compound  functional  specific interfacial energy [J m-2]
MoPt2Si3/GaAs(110) contact  ML-r2SCAN  0.90
ScPt on InAlAs2(110)  ML-r2SCAN  0.33